Output of a DFT surrogate (not simulated directly).

At the ML-r²SCAN+rVV10 level, glassy Zr0.37Si0.36Ta0.27O2.135 (remark: a learned potential made the glass) shows an E_form of -3.20 eV per atom.
At the ML-r2SCAN level, glassy Ti0.89Mg0.11O1.89 (remark: a learned potential made the glass) shows a DC dielectric constant of 29.6.